Within ML-r2SCAN, Mo3Ca on amorphous SiO2 (remark: a learned potential made the glass; this method failed a lab check) is found to have a WF_eff of 3.08 eV. Within ML-r2SCAN, a film of Ir$_{3}$Sc on a-SiO$_{2}$ (remark: a learned potential made the glass; this method failed a lab check) is found to have a WF_eff of 4.05 eV. Within ML-r2SCAN, a film of crystalline Ti$_{3}$HfN$_{4}$ on a-HfO$_{2}$ (remark: a learned potential made the glass; this method failed a lab check) is found to have a WF_eff of 3.61 eV. a film of AuLa on a-HfSiO$_{4}$ was studied in ML-r2SCAN (remark: a learned potential made the glass; this method failed a lab check), where its WF_eff equals 3.76 eV. a film of OsRu on a-SiO$_{2}$ was studied in ML-r2SCAN (remark: a learned potential made the glass; this method failed a lab check), where its WF_eff equals 4.44 eV. crystalline TaZr on amorphous HfSiO4 was studied in ML-r2SCAN (remark: a learned potential made the glass; this method failed a lab check), where its WF_eff equals 3.98 eV. a film of crystalline Ru$_{3}$Zr on a-HfSiO$_{4}$, interfacial oxygen 2 nm⁻² was studied in ML-r2SCAN (remark: a learned potential made the glass; this method failed a lab check), where its WF_eff equals 4.50 eV. Ga3Ag on amorphous ZrO2 with 4.5 O/nm² between them was studied in ML-r2SCAN (remark: a learned potential made the glass; this method failed a lab check), where its WF_eff equals 4.36 eV.